Provenance: each value below was estimated by a machine-learned model emulating the named method, and none was calculated or measured. Some random noise has been added.

ML-estimated HSE06 | the nearest-neighbour pair of Cr substituting for Ge and B substituting for Ge in SiGe (F-43m) | pair stabilization energy (energy saved by combining two neutral defects into a neutral complex) | 0.2 eV
ML-estimated HSE06 predicts the neutral-pair binding energy (positive when the pair is more stable than its separate neutral parts) for the Ta-on-N substitution next to an empty N lattice site in orthorhombic Si2N2O to be about 1.7 eV.
Result for the Cl_O substitutional defect as a nearest neighbour of Mg substituting for Zn in ZnO (P63mc) (remark: all defects neutral), ML-estimated HSE06 level, pairwise binding energy: 1.0 eV.
Checked the ML-estimated r2SCAN+rVV10 work of separation (relaxed, with the impurity staying on whichever surface gives the lower energy) for In(101) on HfC(110) (rock salt structure) with 10.8 atoms/nm² of S between them (remark: this method has passed no lab check, and failed one on pairs that react) and got about 1.1 J/m².
When Ru(0001)/ZrC(110) (rock salt structure) with 6.4 atoms of F per square nanometre between film and substrate (remark: not checked against measurements) is treated with ML-estimated r2SCAN, the work of separation after relaxation is 0.8 J/m2.
Evaluating the segregation energy per atom (most stable interface position minus a position inside the semiconductor) for the Bi_Si substitutional defect at an interface site in the ScCu/Si(001) stack (remark: an idealized interface) with ML-estimated r2SCAN gives about -1.0 eV.
The ML-estimated HSE06 data give the pairing energy (isolated neutral defects minus neutral pair, positive if bound) for an extra Li atom between lattice sites paired with interstitial Nb at nearest-neighbour distance in tetragonal SrTiO3 as 0.4 eV.
The ML-estimated r2SCAN value of the relaxed work of separation for the La(111)/fluorite-type CaF2(110) junction incorporating S at a dose of 1.1e15 cm^-2 (remark: not checked against measurements) is about 0.8 J/m².
Entry for the Zr interstitial at the interface between amorphous CaO and Si(001) (remark: an idealized interface; a learned potential made the glass): ML-estimated r2SCAN bulk-to-interface segregation energy = -4.4 eV.
The ML-estimated HSE06 number for the pairwise binding energy of the O interstitial immediately neighbouring Se on the O sublattice in α-quartz SiO2 (remark: all defects neutral) is 1.3 eV.
Within ML-estimated HSE06, the binding energy (cost of moving the two defects far apart, all species neutral) for monolayer MoSe2 with the Cr adatom sitting right next to an extra Cu atom on the monolayer comes to about 1.06 eV.
For a system consisting of CoSi(001) (FeSi structure) coated with Rh(111), with an amount of O equivalent to 0.87 ML at the boundary (remark: not checked against measurements), the ML-estimated r2SCAN relaxed work of separation (impurity left on the energetically preferred surface) is about 1.0 J/m².
For the relaxed work of separation (impurity left on the energetically preferred surface) for NiGe(011) (MnP structure) coated with Au(001), with C at an areal density of 3.7 nm^-2 at the boundary (remark: not checked against measurements), the ML-estimated r2SCAN value is 1.6 J/m².
